Learned estimates of DFT results for materials that may not exist (not calculations)

1. CoFeTa2TiGeSi3 [P4mm, no. 99]: ML-r²SCAN rigidity modulus 122 GPa
2. ordered Ba0.5Sr0.5Si [Amm2, no. 38]: ML-r²SCAN rigidity modulus 26.8 GPa
3. Zr3Ni6Al2 [P-6m2]: ML-r²SCAN rigidity modulus 65 GPa
4. Au4Ir3Co3Ta4Mg2 [P-4, no. 81]: ML-r²SCAN rigidity modulus 67 GPa
5. Sc3Pd8Ge4 [Cmcm]: ML-r²SCAN rigidity modulus 47.2 GPa
6. W4La5O16 [R3, no. 146]: ML-r²SCAN+U rigidity modulus 58 GPa
7. PtPdIr [P-3m1, no. 164]: ML-r²SCAN rigidity modulus 98 GPa
8. PdTb2Ge2 [C2/m, no. 12]: ML-r²SCAN rigidity modulus 54 GPa
9. Ir8In3Ca3 [Immm, no. 71]: ML-r²SCAN rigidity modulus 56 GPa
10. ScNaS2 [R-3m, no. 166]: ML-r²SCAN+rVV10 rigidity modulus 40.0 GPa
11. BaTlI3 [Cmcm, no. 63]: ML-r²SCAN rigidity modulus 6.4 GPa
12. SnTeW6 [P3m1, no. 156]: ML-r²SCAN rigidity modulus 59 GPa
13. RuSrF6 [R-3, no. 148]: ML-r²SCAN rigidity modulus 11.5 GPa
14. ScCaLiSi2O7 [P21/m, no. 11]: ML-r²SCAN rigidity modulus 57 GPa
15. Ca2SiSe4 [Pnma, no. 62]: ML-r²SCAN+rVV10 rigidity modulus 16.7 GPa
16. Ga4Au2Ba3 [C2/m, no. 12]: ML-GGA-PBEsol rigidity modulus 17.7 GPa
17. PdGe3Al2 [P-3m1, no. 164]: ML-r²SCAN rigidity modulus 28.5 GPa
18. GaCo2Dy2 [P-62m, no. 189]: ML-r²SCAN rigidity modulus 31.9 GPa
19. Ag2CuVO4 [R-3m]: ML-r²SCAN+rVV10 rigidity modulus 23.0 GPa
20. Ta3CaS6 [P6322, no. 182]: ML-r²SCAN rigidity modulus 44.7 GPa
21. Ta2MgSr3O9 [P21/c, no. 14]: ML-r²SCAN rigidity modulus 86 GPa
22. WOI4 [I4]: ML-r²SCAN+rVV10 rigidity modulus 12.7 GPa
23. Gd3LaS6 [P21/m, no. 11]: ML-r²SCAN+rVV10 rigidity modulus 35.6 GPa
24. Hg2Ni6Ga9Ca7 [Cm, no. 8]: ML-r²SCAN rigidity modulus 33.1 GPa